Estimates for ideal, clean interfaces

Compound & Method & Remark & Ideal work of separation (W$_{sep}$) [J/m2] \\
\hline
tetragonal NbAs(001) deposited on tetragonal Nb$_{5}$Si$_{3}$(100) & ML-estimated r2SCAN+rVV10 & - & 4.2 \\
I41md NbP(001) on P-421m BaS3(100) & ML-estimated r2SCAN+rVV10 & this method failed a lab check: work of separation & 3.1 \\
tetragonal TiAl(001) deposited on orthorhombic BiInO$_{3}$(010) & ML-estimated r2SCAN+rVV10 & this method failed a lab check: work of separation & 4.2 \\
P63/mmc Pm(0001) on R-3m AgScO2(0001) & ML-estimated r2SCAN+rVV10 & this method failed a lab check: work of separation & 3.2 \\
hexagonal LaCu$_{2}$(10-11) deposited on monoclinic MoTe$_{2}$(001) & ML-estimated r2SCAN+rVV10 & - & 1.2 \\
orthorhombic FeSi$_{2}$(010) deposited on orthorhombic SrSi$_{6}$N$_{8}$(010) & ML-estimated r2SCAN+rVV10 & - & 1.5 \\
cubic La(111) deposited on cubic ZnS(111)A & ML-estimated r2SCAN+rVV10 & this method failed a lab check: work of separation & 1.9 \\
cubic V$_{3}$Ge(110) deposited on hexagonal MoP(10-10) & ML-estimated r2SCAN+rVV10 & - & 4.6 \\